Surrogate-model predictions

Crystal	Symmetry	System	Theory	Remark	Result
β-gallia	-	vanadium hopping between interstitial positions, q = +2	estimated DFT-HSE06	-	migration barrier 0.98 eV
wurtzite aluminum nitride	P6₃mc	N(Al)–Ga(Al)	estimated DFT-HSE06	-	E_b (isolated defects minus complex) for Ga(Al)× + N(Al)× ⇌ (Ga(Al)-N(Al))× 0.13 eV
baddeleyite-type hafnium dioxide	-	complex formed by a vanadium interstitial defect and barium at the hafnium position	ML-DFT-HSE06	shallow levels aren't counted	transition level ε(-1/-2) measured from the VBM 4.5 eV
4H-silicon carbide	-	diffusion of the Li(Si)-V(Si) complex, q = -2	ML-predicted DFT-r2SCAN	-	migration barrier 3.56 eV